Surrogate-model predictions

Within surrogate r2SCAN+rVV10, MnAl(001) on Si(100) (remark: this method failed a lab check: work of separation) is found to have a work of separation W_sep of 3.92 J/m2.

Within surrogate r2SCAN+rVV10, HfMo2(111) on Al(111) is found to have a work of separation W_sep of 4.19 J/m2.

Pa-3 PtP2(100) on P4/nmm PbClF(001) was studied in surrogate r2SCAN+rVV10, where its work of separation W_sep equals 0.74 J/m2.

Within surrogate r2SCAN+rVV10, CuSe2(010) on β-W(110) is found to have a work of separation W_sep of 3.72 J/m2.

Within surrogate r2SCAN+rVV10, Fm-3m ThSe(100) on Fd-3m YRh2(100) is found to have a work of separation W_sep of 2.63 J/m2.

Within surrogate r2SCAN+rVV10, Pm-3m Ba3SnO(110) on Fm-3m Pt(111) is found to have a work of separation W_sep of 2.27 J/m2.

Co2FeSi(110) on YPd3(111) was studied in surrogate r2SCAN+rVV10, where its work of separation W_sep equals 3.38 J/m2.

hexagonal MoS2(0001) on CdAs2(110) was studied in surrogate r2SCAN+rVV10, where its work of separation W_sep equals 0.52 J/m2.

Within surrogate r2SCAN+rVV10, RuAl(110) in contact with zircon-type ZrSiO4(100) (remark: this method failed a lab check: a work of adhesion's change between two substrates) is found to have a work of separation W_sep of 1.08 J/m2.

Within surrogate r2SCAN+rVV10, HfSi(210) on BaS(100) (remark: this method failed a lab check: work of separation) is found to have a work of separation W_sep of 0.72 J/m2.

LaN(100) on hexagonal BN(0001) was studied in surrogate r2SCAN+rVV10, where its work of separation W_sep equals 0.42 J/m2.

Within surrogate r2SCAN+rVV10, YNi2(100) on MgBe2N2(0001) (remark: this method failed a lab check: work of separation) is found to have a work of separation W_sep of 1.62 J/m2.

HfRu(100) on Co2Al9(001) was studied in surrogate r2SCAN+rVV10, where its work of separation W_sep equals 5.79 J/m2.

Within surrogate r2SCAN+rVV10, Im-3m Nb(111) on R-3m BaNiF6(11-20) (remark: this method failed a lab check: work of separation) is found to have a work of separation W_sep of 4.61 J/m2.

Within surrogate r2SCAN+rVV10, Sc(0001) in contact with ZrO2(111) (baddeleyite type) (remark: this method failed a lab check: a work of adhesion's change between two substrates) is found to have a work of separation W_sep of 2.22 J/m2.

TbMg(110) on TaB2(10-11) was studied in surrogate r2SCAN+rVV10, where its work of separation W_sep equals 2.71 J/m2.

Hf(0001) on LuIr2(100) was studied in surrogate r2SCAN+rVV10, where its work of separation W_sep equals 4.7 J/m2.

Within surrogate r2SCAN+rVV10, LaPd3(110) on BaSe3(100) (remark: this method failed a lab check: work of separation) is found to have a work of separation W_sep of 2.01 J/m2.

Within surrogate r2SCAN+rVV10, Ir3Si4(100) on YRh2(100) is found to have a work of separation W_sep of 4.14 J/m2.

Within surrogate r2SCAN+rVV10, Fm-3m ZrN(100) on P63/mmc Er(0001) is found to have a work of separation W_sep of 2.35 J/m2.

Mo3Si(110) on RbDyO2(10-14) was studied in surrogate r2SCAN+rVV10 (remark: this method failed a lab check: work of separation), where its work of separation W_sep equals 1.79 J/m2.

cubic HfO2(111) on K3Bi(0001) was studied in surrogate r2SCAN+rVV10, where its work of separation W_sep equals 0.57 J/m2.

LaMg3(100) on MoO3(100) was studied in surrogate r2SCAN+rVV10 (remark: this method failed a lab check: work of separation), where its work of separation W_sep equals 4.76 J/m2.

Within surrogate r2SCAN+rVV10, Cmcm ZrGe2(010) on Fm-3m Li2Te(110) (remark: this method failed a lab check: work of separation) is found to have a work of separation W_sep of 0.66 J/m2.